{"formula": "CdAl₂S₄", "sg": "I-4", "case": "(101)-oriented surface, from the bulk band edges", "xc": "ML-hybrid DFT (HSE06)", "ionisation energy [eV]": 7.66}
{"formula": "BaS₃", "sg": "P-42₁m", "case": "(101)-oriented surface, from the bulk band edges", "xc": "ML-r²SCAN+rVV10", "ionisation energy [eV]": 4.68}
{"formula": "K2LiInAs2", "sg": "Ibam", "case": "(011) surface, from the bulk band edges", "xc": "ML-hybrid DFT (HSE06)", "ionisation energy [eV]": 3.82}
{"formula": "Cs₃Th(PO₄)(P₂O₇)", "sg": "P-1", "case": "(010)-oriented surface, from the bulk band edges", "xc": "ML-DFT (r2SCAN)", "ionisation energy [eV]": 5.76}
{"formula": "C₁₂H₃₂CaO₁₉", "sg": "C2", "case": "(130)-oriented surface, from the bulk band edges", "xc": "ML-hybrid DFT (HSE06)", "ionisation energy [eV]": 7.08}
{"formula": "ZnSiO₃", "sg": "C2/c", "case": "(010)-oriented surface, from the bulk band edges", "xc": "ML-hybrid DFT (HSE06)", "ionisation energy [eV]": 8.42}
{"formula": "CsZr₂TaS₁₂", "sg": "R-3", "case": "(10-10)-oriented surface, from the bulk band edges", "xc": "ML-r²SCAN+rVV10", "ionisation energy [eV]": 5.49}
{"formula": "K2OsCAuI5", "sg": "Pnma", "case": "(100) surface, from the bulk band edges", "xc": "ML-r²SCAN+rVV10", "ionisation energy [eV]": 5.60}
{"formula": "C₁₂H₁₂Ag₂CoN₈", "sg": "P-42₁c", "case": "(101)-oriented surface, from the bulk band edges", "xc": "ML-hybrid DFT (HSE06)", "ionisation energy [eV]": 6.40}
{"formula": "HfP₂WO₁₀", "sg": "Cc", "case": "(010)-oriented surface, from the bulk band edges", "xc": "ML-hybrid DFT (HSE06)", "ionisation energy [eV]": 10.19}
{"formula": "Cu₄ZrTe₄", "sg": "I-42m", "case": "(001)-oriented surface, from the bulk band edges", "xc": "ML-DFT (r2SCAN)", "ionisation energy [eV]": 4.99}
{"formula": "Cs₂HgPtCl₆", "sg": "I4/mmm", "case": "(100)-oriented surface, from the bulk band edges", "xc": "ML-hybrid DFT (HSE06)", "ionisation energy [eV]": 6.40}
{"formula": "SiSeF8", "sg": "P1", "case": "(10-1) surface, from the bulk band edges", "xc": "ML-hybrid DFT (HSE06)", "ionisation energy [eV]": 10.55}
{"formula": "LiMg4RhF12", "sg": "I41md", "case": "(100) surface, from the bulk band edges", "xc": "ML-hybrid DFT (HSE06)", "ionisation energy [eV]": 9.05}
{"formula": "LuF₃", "sg": "Pmmn", "case": "(010)-oriented surface, from the bulk band edges", "xc": "ML-DFT (r2SCAN)", "ionisation energy [eV]": 9.58}
{"formula": "BaAl4O7", "sg": "Pnma", "case": "(100) surface, from the bulk band edges", "xc": "ML-hybrid DFT (HSE06)", "ionisation energy [eV]": 7.05}